Panel (b): Li3SbO8 [I-42m], room-temperature ML-estimated highest phonon frequency ω_max 815 cm⁻¹.

Panel (b): SrNd2CuSe5 [Immm], room-temperature ML-estimated highest phonon frequency ω_max 214 cm⁻¹.

Panel (b): Sb2SO6, room-temperature ML-estimated highest phonon frequency ω_max 1116 cm⁻¹.